Values estimated by a neural network for known or invented materials (not calculations).

- Sr₂PtO₄ in #142, temperature: 300 K: ML-r2SCAN meta-GGA κ_lat without phonon-isotope scattering 3.6 W/(m K)
- MgAlVO₄ in #74, temperature: 300 K: ML-r2SCAN meta-GGA κ_lat without phonon-isotope scattering 32.3 W/(m K)
- TlI (010) [Cmcm] with a Cu₆Sn₅ (100) [C2/c] overlayer: ML-r2SCAN+rVV10 with HSE06 band edges (remark: this method failed a lab check) Schottky barrier Φ_n 0.83 eV
- AlAs in P63mc, Al and As on each other's sites, charge: 0: ML-r2SCAN+rVV10 energy required to interchange two atoms on nearby lattice sites 4.89 eV
- Nb₇Co₃Cu₂C₃ in #35: ML-DFT (PBEsol) ΔH_f -0.31 eV/atom
- GaAsTeS glass (atomic ratio Ga:As:Te:S = 10:10:45:35): ML-r2SCAN+D3 (remark: a learned potential made the glass) formation energy E_f -0.12 eV/atom
- MnTi₅S₁₀ in #164: ML-r2SCAN+rVV10 bulk modulus K 51.1 GPa
- CdZnIn₄Se₈ in #43: ML-HSE06 hybrid DFT static ε_r 10.1
- K₃LiTa₄O₁₂ in #14, (110) facet: ML-r2SCAN meta-GGA surface formation energy 0.96 J/m²
- Y₅Pt in #12: ML-r2SCAN meta-GGA ΔH_f -0.41 eV/atom
- Si (110) covered by Pt₂Ga₃: ML-r2SCAN with HSE06 band edges (remark: this method failed a lab check) Schottky barrier Φ_n 0.69 eV
- ZnGeAsP in #24, (102) facet: ML-r2SCAN+rVV10 E_vac − E_VBM 5.33 eV